Estimates for ideal, clean interfaces

Crystal & Method & Remark & Work of separation [J/m²] \\
\hline
Cd(0001) on BaO-ended BaZrO3(001) (cubic perovskite structure) & ML-predicted r2SCAN+rVV10 & this method failed a lab check: a work of adhesion's change between two substrates & 0.6 \\